Estimated by a model fitted to DFT

At the ML-estimated r²SCAN+rVV10 level, CuAl(11-2) on a PrOI(001) substrate (remark: this method failed a lab check: work of separation) shows a work of separation of 0.32 J/m². At the ML-estimated r²SCAN+rVV10 level, Ti3AlN(110) on an Ac(110) substrate shows a work of separation of 2.71 J/m². At the ML-estimated r²SCAN+rVV10 level, P63/mmc AuSn(10-11) on Fm-3m NaF(100) (remark: this method failed a lab check: work of separation) shows a work of separation of 0.37 J/m². At the ML-estimated r²SCAN+rVV10 level, MoB2(10-11) on a Ti2AlN(10-10) substrate shows a work of separation of 3 J/m². At the ML-estimated r²SCAN+rVV10 level, Mo5Ge3(101) on a Nb5Te4(110) substrate shows a work of separation of 1.9 J/m². According to ML-estimated r²SCAN+rVV10, Zn(0001) on a Ti8Se3(001) substrate has a work of separation of 2.12 J/m². At the ML-estimated r²SCAN+rVV10 level, MgPSe3(0001) on a NaRhO2(0001) substrate shows a work of separation of 0.61 J/m². At the ML-estimated r²SCAN+rVV10 level, RbCaF3(100) on a NaBr(100) substrate shows a work of separation of 0.38 J/m². At the ML-estimated r²SCAN+rVV10 level, Pmmn Cu3Al(100) on R-3c Ti2O3(0001) shows a work of separation of 2.06 J/m². According to ML-estimated r²SCAN+rVV10, Bi(0001) on La2SiO5(100) (X1 oxyorthosilicate structure) (remark: this method failed a lab check: a work of adhesion's change between two substrates) has a work of separation of 0.43 J/m². According to ML-estimated r²SCAN+rVV10, Y2BiO2(101) on a TaB(111) substrate has a work of separation of 1.95 J/m². According to ML-estimated r²SCAN+rVV10, Li2ZrF6(10-10) on a FeGa3(111) substrate has a work of separation of 0.32 J/m².